formula  space group  case  method  E_surf [J m⁻²]
monoclinic ZrY5N4  #12  (11-2) slab  ML-r2SCAN  1.12
cubic GaInMg  #216  (111) slab  ML-r2SCAN  0.66